{"compound": "VP–GaSb(100) interface", "method": "ML-DFT-r2SCAN", "areal energy density of the interface [J m⁻²]": 1.5}